# Learned estimates of DFT results (not calculations)

formula	functional	valence offset (film less substrate) [eV]
Fm-3m CaSe(100) on R-3c Al2O3(01-12)	ML-r²SCAN+rVV10 with HSE06 band edges	2.95
Fm-3m SrF2(111) on Pnma SrIn2O4(001), fit 2	ML-r²SCAN+rVV10 with HSE06 band edges	-3.03
SrBi₂Ta₂O₉ (100) [Cmc2₁]/AlP (110) [F4̄3m] stack	ML-r²SCAN+rVV10 with HSE06 band edges	-2.06
Li₂CeP₂ (0001) [P3̄m1]/CaCd₂As₂ (0001) [P3̄m1] stack	ML-r²SCAN+rVV10 with HSE06 band edges	-1.01
MgSiN₂ (010) [Pna2₁]/ZnCr₂O₄ (110) [Fd3̄m] stack	ML-r²SCAN+rVV10 with HSE06 band edges	0.05
BP (110) [F4̄3m]/Cu₃NbSe₄ (110) [P4̄3m] stack, lattice match 2	ML-r²SCAN+rVV10 with HSE06 band edges	0.23
Sr₂NBr (101̄4) [R3̄m]/CaS (100) [Fm3̄m] stack	ML-r²SCAN+rVV10 with HSE06 band edges	0.96
InNbO₄ (010) [P2/c]/Ba₂CaWO₆ (112) [I4/m] stack	ML-r²SCAN+rVV10 with HSE06 band edges	-0.28
P2/c MgWO4(010) on Fd-3m C(111)	ML-r²SCAN+rVV10 with HSE06 band edges	-2.39
ZnAl₂Se₄ (100) [I4̄]/FeSe₂ (101) [Pnnm] stack	ML-r²SCAN+rVV10 with HSE06 band edges	-1.07
OsAl₂ (001) [I4/mmm]/Bi₁₂SiO₂₀ (110) [I23] stack	ML-r²SCAN+rVV10 with HSE06 band edges	1.98
Pd₃P₂S₈ (0001) [P3̄m1]/Ag₂ZnSnS₄ (001) [I4̄2m] stack	ML-r²SCAN+rVV10 with HSE06 band edges	-1.77